Formula & Symmetry & System & Theory & Remark & Result \\
\hline
AgGeS & C2/m & - & ML-r²SCAN+rVV10 & - & plasma energy ħω_p 1.43 eV \\
GaAl3N4 & C2/m & - & ML-r2SCAN meta-GGA & - & m$_h$ 1.43 m_e \\
Fm-3m VN(100) on Pm-3m BaSnO3(110), fit 2 & - & - & ML-r²SCAN+rVV10 & this method failed a lab check & work of separation 1.53 J/m² \\
Ba$_3$YB$_9$O$_{18}$(10$\bar{1}$0) surface & P6$_3$/m & from the bulk band edges & ML-HSE06 hybrid DFT & - & valence band maximum below the vacuum level 7.62 eV \\
Ca3CdO4 & P4/mmm & (100) surface & ML-r²SCAN+rVV10 & - & valence band maximum below the vacuum level 4.24 eV \\
Zn0.5Cd0.5Te/Cd0.8125Mg0.1875Te on CdTe(110) & - & - & ML-HSE06 + SOC & this method failed a lab check & valence band discontinuity ΔE$_v$ (positive if higher in Zn$_{0.5}$Cd$_{0.5}$Te) 0.20 eV \\
Hf2Ni3Ge4 & Cmce & neutral Ni vacancy, Ni-rich & ML-r2SCAN meta-GGA & - & E$_f$ 1.01 eV \\
zircon-type gadolinium orthoarsenate & - & neutral vacancy on the O sublattice (V$_\text{O}$), O-rich & ML-r²SCAN+U & - & E$_f$ 3.14 eV \\
amorphous Si71Hf22As7 oxide & - & - & ML-r²SCAN with HSE06's shift & a learned potential made the glass; this method failed a lab check & estimated Tauc gap energy E$_T$ 6.12 eV \\
In$_x$Ga$_{1-x}$As (x = 0.875)/In$_x$Al$_{1-x}$P (x = 0.8125) interface, coherently strained to (001)-oriented AlSb & - & - & ML-HSE06 + SOC & this method failed a lab check & valence band discontinuity ΔE$_v$ (positive if higher in In$_{0.875}$Ga$_{0.125}$As) 0.28 eV \\
In$_2$Ga$_3$As$_7$O$_{25}$ & P$\bar{1}$ & - & ML-r2SCAN meta-GGA & - & effective mass of electrons 0.37 m_e \\
barium in hexagonal close-packed cobalt at 550 K & - & - & ML-r2SCAN meta-GGA & - & free energy of grain boundary segregation -2.07 eV \\
Mg2P2Se6 & R-3 & Sb on Se's site & ML-r²SCAN+rVV10 with HSE06 band edges & further charges may be stable & E(0/-) - E$_{VBM}$ 1.47 eV \\
RhIn/In$_2$AsP(001) interface & - & - & ML-r²SCAN with HSE06 band edges & this method failed a lab check & n-type SBH 0.00 eV \\
In$_{0.4375}$Ga$_{0.5625}$As$_{0.3125}$P$_{0.6875}$/In$_{0.25}$Al$_{0.75}$As$_{0.5625}$Sb$_{0.4375}$ interface, coherently strained to (110)-oriented GaSb & - & - & ML-HSE06 + SOC & this method failed a lab check & valence band discontinuity ΔE$_v$ (positive if higher in In$_{0.4375}$Ga$_{0.5625}$As$_{0.3125}$P$_{0.6875}$) -0.05 eV \\
In0.8125Ga0.1875As0.6875P0.3125/In0.875Ga0.125As0.3125P0.6875 on InP(001) & - & - & ML-HSE06 + SOC & this method failed a lab check & conduction band discontinuity ΔE$_c$ (positive if higher in In$_{0.875}$Ga$_{0.125}$As$_{0.3125}$P$_{0.6875}$) 0.15 eV \\